Machine-learning estimates, not calculations

ML-estimated r2SCAN+rVV10 predicts that W(110) on SnO2-ended BaSnO3(001) (cubic perovskite structure) (remark: this method failed a lab check: a work of adhesion's change between two substrates) has a separation work of 2.64 J/m2. ML-estimated r2SCAN+rVV10 gives PdCoO2(0001) [R-3m] on MoC(10-10) [P-6m2] an ideal work of separation (W_sep) of 5.35 J/m2.